These calculated values have been blurred a little, so none is exact

Within approximate HSE06, Mg substituting for Ga next to Be substituting for Ga in hexagonal GaN is found to have a binding energy, neutral complex from neutral partners of 0.51 eV.

A complex of the Ca_Al substitutional defect and a vacancy left by a missing Al atom at nearest-neighbour separation in wurtzite AlN was studied in approximate HSE06 (remark: Ca_Al–v_Al(+2) can rearrange into a lower defect; the host may rearrange around Ca_Al–v_Al(+2); Ca_Al–v_Al(+1) can rearrange into a lower defect; the host may rearrange around Ca_Al–v_Al(+1); Ca_Al–v_Al can rearrange into a lower defect), where its transition level for +2/+1 relative to the VBM equals 0.4 eV.